A fitted model's guesses for materials that may not exist (not simulated directly):

[ML-r²SCAN] TaNa5O5 (C2/c) (remark: without LO-TO splitting): top zone-centre optical mode = 773 cm^-1
[ML-r²SCAN+rVV10] Gd2S3 (C2/m) (remark: without LO-TO splitting): top zone-centre optical mode = 314 cm^-1
[ML-r²SCAN] RuCrSmSrO6 (P2/c) (remark: without LO-TO splitting): top zone-centre optical mode = 721 cm^-1
[ML-r²SCAN+rVV10] LaPb2SbSe4 (Cmm2) (remark: without LO-TO splitting): top zone-centre optical mode = 167 cm^-1
[ML-r²SCAN+rVV10] MgN2H6Cl2 (Pnma) (remark: without LO-TO splitting): top zone-centre optical mode = 3655 cm^-1
[ML-HSE] Ca3Si2O7 (R32) (remark: without LO-TO splitting): top zone-centre optical mode = 1053 cm^-1
[ML-r²SCAN] Ba2GeO2S2 (P2_1/m) (remark: without LO-TO splitting): top zone-centre optical mode = 680 cm^-1
[ML-r²SCAN] Mn2Tb (Cmcm) (remark: without LO-TO splitting): top zone-centre optical mode = 224 cm^-1
[ML-r²SCAN] ZnBa3O4 (I4/m) (remark: without LO-TO splitting): top zone-centre optical mode = 534 cm^-1
[ML-r²SCAN+rVV10] ordered MgTe0.75Se0.25 (Pmm2) (remark: without LO-TO splitting): top zone-centre optical mode = 292 cm^-1
[ML-r²SCAN] MgZn3O4 (Cmcm) (remark: without LO-TO splitting): top zone-centre optical mode = 584 cm^-1
[ML-r²SCAN] RhAgSiS4 (Imma) (remark: without LO-TO splitting): top zone-centre optical mode = 458 cm^-1
[ML-r²SCAN] PtCuBa3O6 (C2/c) (remark: without LO-TO splitting): top zone-centre optical mode = 578 cm^-1
[ML-r²SCAN] Pd4H (Pm-3m) (remark: without LO-TO splitting): top zone-centre optical mode = 602 cm^-1
[ML-r²SCAN+U] Pb2HgSn2CaF18 (I4_122) (remark: without LO-TO splitting): top zone-centre optical mode = 579 cm^-1
[ML-r²SCAN] Pd2GdB2Si (I4/mmm) (remark: without LO-TO splitting): top zone-centre optical mode = 828 cm^-1